Surrogate-model predictions for possibly hypothetical materials

At the ML-r2SCAN+rVV10 shifted to the HSE06 gap level, Cs4RbCuO2Se (No. 123) shows a static refractive index n(0) of 1.8.
At the ML-r²SCAN level, Sb3Mg3Sn8 (No. 70) shows a ρλ of 30 ×10⁻¹⁶ Ω m².
According to ML-r²SCAN, PdInSbO6 (No. 102) has a F_vib including zero-point energy at 100 K of 71 meV/atom.
According to ML-r²SCAN, MgMn4C2Sb (P-6m2) has an Im ε_inter at ħω = 0.75 eV of 42.
According to ML-r2SCAN+rVV10, PbCu(TiO4)(OH)2 (No. 2) has an E_ZPE of 111 meV/atom.
At the ML-r²SCAN level, a V_F^{0} center in NH4GdPO4F (No. 198) (F-rich) shows a ΔM_tot of 1.0 μB.
At the ML-r²SCAN level, HfZr5C6 (No. 12) shows a total solar absorptance of an opaque surface of 51 %.
At the ML-r2SCAN+U level, InHoO3 (No. 148) (remark: 4f levels left out) shows an estimated volume deformation potential of the minimum direct band gap of -5.9 eV.